Estimates, from a fitted model

Each compound, then its ML-estimated heat of formation [eV atom⁻¹]
RbH2BO3 is -1.90
Mn2S is -0.52
cubic Mn2Ce (#227) is -0.13
La1.72Y0.28O3 is -3.77
cadmium monochloride is -0.98
NiYb2 is -0.24
Fe0.6138Ru0.4092Sb is -0.13
Cd2P6 is -0.15
Co2S3 is -0.53
Ge0.7965Sn0.1991S is -0.39
PbCr3Br11 is -0.97
Bi2O7 is -0.48
Y4C3 is -0.53
NBr3 is 0.20
monoclinic WCo (#13) is -0.02
CoSiPt is -0.55
EuMg0.06Ni0.94O2.968 is -2.33
ordered Cd0.25Hg0.75Br2 is -0.70
YBrO is -3.31
orthorhombic HgRbCl2 (#62) is -1.42
ReCaKS2O11 is -1.97
MoNa2S4 is -0.91
barium hexagallate is -2.34
Sn2Se is -0.29